Neural-network predictions for known or invented materials (not calculations)

Task: estimate the ML-r2SCAN+rVV10 result for Zn(0001) bonded to ZnTiO₃(0001) (remark: this method failed a lab check).
Answer: work of separation 0.81 J/m²

Task: estimate the ML-r2SCAN with HSE06 band edges result for Cl at the C position (Cl_C) in hexagonal SiC (silicon carbide) (P6₃mc, No. 186) (in the growth regime where the defect forms most readily) (remark: further charges may be stable).
Answer: formation energy with Fermi level in mid gap 6.23 eV

Q: What does ML-r2SCAN+rVV10 give for I4/mcm Hf2Ge(112) on Pnnm FeP2(010) (remark: this method failed a lab check)?
A: The work of separation is 3.25 J/m².

Q: What does ML-r2SCAN+rVV10 give for amorphous Ti68Hf16Ga16 oxide (remark: a learned potential made the glass)?
A: The formation energy is -3.20 eV/atom.

Q: What does ML-r2SCAN+rVV10 with HSE06 band edges give for P42/mnm FeGa3(111) on P-3m1 Rb2PtC2(10-10)?
A: The valence offset (film less substrate) is 0.18 eV.

Task: estimate the ML-r2SCAN+rVV10 result for the (112) surface of Pd2Bi (P-4m2).
Answer: surface energy 0.98 J/m2

Q: What does ML-r2SCAN on a learned potential's paths give for vacancy-mediated H self-diffusion in orthorhombic RbHMo₃O₁₀ (Pnma, No. 62) (ion charge: 1, path: the easiest)?
A: The migration barrier is 1.22 eV.

Q: What does ML-DFT-r2SCAN give for the neutral S vacancy (V_S) in tetragonal SrCd₂S₃ (P4/m, No. 83) (S-rich)?
A: The formation energy is 2.59 eV.

Task: estimate the ML-RPBE result for the (10-10) surface of RhBO3 (R-3c).
Answer: adsorption energy of H by RPBE -0.72 eV

Task: estimate the ML-r2SCAN+rVV10 result for Nb(110) bonded to WSi₂(101) (remark: this method failed a lab check).
Answer: work of separation 4.33 J/m²

Q: What does ML-DFT-r2SCAN give for Y2NbPd3Al3 (P3m1)?
A: The bulk modulus is 114 GPa.

Q: What does ML-r2SCAN+rVV10 give for cubic Ti(SeO₃)₂ (Pa3̄, No. 205)?
A: The shear modulus is 27.8 GPa.

Task: estimate the ML-DFT-HSE06 result for AcLuIBrCl2F2 (P21).
Answer: estimated band gap 5.14 eV

Q: What does ML-DFT-r2SCAN give for the a-SiO₂/a-HfO₂ heterostructure with a ternary oxide interlayer of 75 cation% Sr and 25 cation% Na (remark: a learned potential made the glass; this method failed a lab check; the HfO2 is largely crystalline)?
A: The threshold shift is -1.323 V.

Task: estimate the ML-DFT-r2SCAN result for orthorhombic Ca₆Mg₅Zn (Cmmm, No. 65).
Answer: estimated band gap 0.00 eV

Task: estimate the ML-r2SCAN+rVV10 result for monoclinic RbLiPbS₂ (C2/m, No. 12).
Answer: hole mass 2.67 m_e